Estimated by a model fitted to DFT

1. monoclinic HfO2 in P21/c, W on Hf's site next to interstitial Be: surrogate HSE06 E$_{bind}$ (neutral defects, isolated defects minus complex) 0.47 eV
2. β-Si$_{3}$N$_{4}$, tin–hafnium complex (Sn$_{Si}$–Hf$_{Si}$): surrogate HSE06 (remark: shallow levels aren't counted) (2-/0) charge transition level above the VBM 3.99 eV
3. BN in #216, ruthenium diffusing interstitially, zinc-blende, +1 charge state: ML-predicted HSE06 migration barrier 1.83 eV
4. diamond cubic Si in Fd-3m, Pd on Si's site next to interstitial Be: ML-HSE06 E$_{bind}$ (E$_{F}$ at the CBM, isolated defects minus complex) 1.1 eV
5. hexagonal La$_{2}$O$_{3}$ in #164, oxygen–aluminum complex (O$_{La}$–Al$_{La}$): surrogate HSE06 E$_{bind}$ ((Al$_{La}$–O$_{La}$)$^{5-}$ from Al$_{La}^{0}$ + O$_{La}^{5-}$, isolated defects minus complex) 0.57 eV
6. Cu2O in Pn-3m, Ag on Cu's site next to a vacancy of Cu: ML-HSE06 E$_{bind}$ ((Ag$_{Cu}$–V$_{Cu}$)$^{0}$ from Ag$_{Cu}^{0}$ + V$_{Cu}^{0}$, isolated defects minus complex) 0.66 eV
7. NiSi$_{2}$ in #225, nickel-vacancy-assisted migration of nickel-site calcium, fluorite-type: ML-estimated r2SCAN migration barrier 3.34 eV
8. TiO$_{2}$ in #136, zirconium diffusing interstitially, rutile, +2 charge state: ML-predicted HSE06 migration barrier 1.78 eV
9. SiC in #186, manganese diffusing interstitially, 4H, neutral: estimated r2SCAN migration barrier 2.42 eV
10. α-quartz SiO$_{2}$ in #154, copper–nitrogen complex (Cu$_{i}$–N$_{O}$): ML-HSE06 E$_{bind}$ (E$_{F}$ at the VBM, isolated defects minus complex) -0.63 eV
11. molybdenite (MoS$_{2}$) in #194, oxygen–copper complex (O$_{S}$–Cu$_{Mo}$): ML-HSE06 E$_{bind}$ (neutral defects, isolated defects minus complex) 0.26 eV
12. rutile SnO$_{2}$ in #136, magnesium–lithium complex (Mg$_{Sn}$–Li$_{Sn}$): ML-HSE06 (remark: shallow levels aren't counted) (2-/-) charge transition level below the CBM 1.18 eV
13. zinc-blende GaAs in #216, oxygen–fluorine complex (O$_{As}$–F$_{As}$): ML-estimated HSE06 (remark: shallow levels aren't counted) (-/+) charge transition level above the VBM 1.05 eV
14. wurtzite BeO, zirconium–scandium complex (Zr$_{Be}$–Sc$_{Be}$): ML-estimated HSE06 E$_{bind}$ ((Sc$_{Be}$–Zr$_{Be}$)$^{+}$ from Sc$_{Be}^{+}$ + Zr$_{Be}^{0}$, isolated defects minus complex) 1 eV
15. 2H-AlN, yttrium–antimony complex (Y$_{Al}$–Sb$_{Al}$): ML-HSE06 (remark: shallow levels aren't counted) (0/2+) charge transition level above the VBM 3.53 eV
16. In$_{2}$O$_{3}$ in #206, antimony diffusing interstitially, bixbyite, +1 charge state: estimated r2SCAN migration barrier 1.12 eV
17. zinc-blende ZnSe, manganese–aluminum complex (Mn$_{Zn}$–Al$_{Zn}$): surrogate HSE06 E$_{bind}$ (E$_{F}$ at the VBM, isolated defects minus complex) -0.18 eV
18. W in #229, tungsten-vacancy-assisted migration of tungsten-site hydrogen, bcc: ML-predicted r2SCAN migration barrier 1.28 eV
19. ZnGaInO$_{4}$ in #10, rhenium–aluminum complex (Re$_{In}$–Al$_{Zn}$), an ordered alloy: ML-estimated HSE06 (remark: shallow levels aren't counted) (+/2+) charge transition level above the VBM 2.59 eV
20. beta-Ga$_{2}$O$_{3}$ in #12, copper–titanium complex (Cu$_{i}$–Ti$_{Ga}$): estimated HSE06 E$_{bind}$ ((Ti$_{Ga}$–Cu$_{i}$)$^{-}$ from Ti$_{Ga}^{0}$ + Cu$_{i}^{-}$, isolated defects minus complex) 0.26 eV
21. ZnO in #186, vanadium diffusing interstitially, wurtzite, +1 charge state: surrogate HSE06 migration barrier 1.09 eV
22. ceria (CeO2) in Fm-3m, Be on Ce's site next to Hf on Ce's site: surrogate HSE06 (remark: shallow levels aren't counted) (2-/0) charge transition level above the VBM 1.36 eV
23. AlAs in #216, sulfur diffusing interstitially, zinc-blende, neutral: surrogate HSE06 migration barrier 1.15 eV
24. MgO in #225, tellurium diffusing interstitially, rock-salt, neutral: surrogate r2SCAN migration barrier 0.79 eV